ML-HSE06 gives a Li-on-Hg substitution (Li_Hg) in Cu₂HgGeS₄ in I4̄2m (remark: further charges may be stable) a (-1/0) defect level above the top of the valence band of 0.0 eV.

ML-r²SCAN+rVV10 predicts that CsK3ZnP2 in P63/mmc has a mh* of 2.3 m0.

ML-r²SCAN+rVV10 predicts that amorphous Zr85Y15 oxide (remark: a learned potential made the glass) has a formation energy of -3.7 eV atom⁻¹.

ML-r2SCAN predicts that Zr₆₂Ni₁₉Au₁₂Si₇ amorphous alloy (remark: a learned potential made the glass) has a formation energy of -0.4 eV atom⁻¹.

ML-RPBE gives a (100)-oriented BiNbO₄ surface in P2/c a RPBE adsorption energy of N of 2.9 eV.

ML-HSE06 predicts that Ag(AsF₆)F in Pnma has an ε_inf of 2.4.

ML-r2SCAN gives PtGaGe in I4/m a Drude plasma frequency of 5.7 eV.

ML-r2SCAN gives a (111)-oriented Rh₂TiAl surface in Fm3̄m a γ_surf of 2.2 J/m2.